Estimated by a model fitted to DFT

HfO2, Fe interstitial carrying total charge 0, monoclinic | ML-predicted HSE06 | migration energy: 2.3 eV
bixbyite In2O3, mobile interstitial P with charge +3 | ML-r2SCAN | long-range migration barrier: 1.68 eV
ZnSe, interstitial Ti atoms carrying total charge +4, zinc-blende | estimated r2SCAN | diffusion barrier: 1.69 eV
C in Fd-3m, C-site O with an adjacent C vacancy with charge -2, diamond-cubic | surrogate r2SCAN | hopping barrier for long-range diffusion: 5.83 eV